Estimates, from a fitted model

For each compound: ML-estimated Debye temperature θ_D [K]; ML-estimated enthalpy of formation [eV/atom]
NaY2Br7 is 147 -2.11
Ca2Ti2Sb2OF2 is 284 -2.39
YRh4Si4 is 459 -0.96
ZnCr2S6 is 362 -0.74
Er3B5O12 is 637 -3.29
In2Nb3S is 289 -0.46
Sr2AgP3 is 302 -0.89
Sc2MnGe is 372 -0.67
Ho2Pt is 186 -0.99
LaPt0.1Si1.9 is 365 -0.76
Na2Os2S7 is 221 -0.61
Bi1.75PdPb0.25 is 154 -0.23
BaCu2Cl4 is 188 -1.69
Na1.85Al0.98Si0.15Ga0.014 is 288 -0.03
Li3CeSb2 (space group #164) is 288 -0.94
Cu4ErIn is 307 -0.31
Sb3Pb is 167 -0.04
Sr0.73In0.27O0.6Te0.4 is 229 -2.25
Li0.21Tl0.09TaS2 is 243 -1.21
Zr5P8 is 469 -1.25
SrMg2As2 is 346 -1.08
Hf(CuGe)2 is 315 -0.38
Fe2SnS4 is 304 -0.51
Nb0.99Rh0.01 is 269 -0.04